Surrogate-model predictions

Task: estimate the ML-predicted r2SCAN+rVV10 result for hexagonal NbN(10-10) on top of cubic LaRu2(111).
Answer: ideal work of separation (W_sep) 2.58 J/m²

Q: What does ML-predicted r2SCAN+rVV10 give for Pm-3m Ti3AlN(100) on I4/mmm Hf3Te2(001)?
A: The ideal work of separation (W_sep) is 0.98 J/m².